Q: What does ML-r²SCAN and r²SCAN+rVV10 give for SrBe5Te6 [C2/m]?
A: The total (electronic + ionic) dielectric constant is 11.2.

Task: estimate the ML-r²SCAN result for La3O3(AsO4) [C2/m, No. 12] (at 300 K).
Answer: isotopically pure lattice thermal conductivity 2.79 W/(m·K)

Task: estimate the ML-r²SCAN result for Sc2WO6 [P42/mnm, No. 136].
Answer: ε_∞ 5.03

Task: estimate the ML-r²SCAN result for Y2GeAs [Pmc21, No. 26].
Answer: bare plasma frequency ω_pl 2.99 eV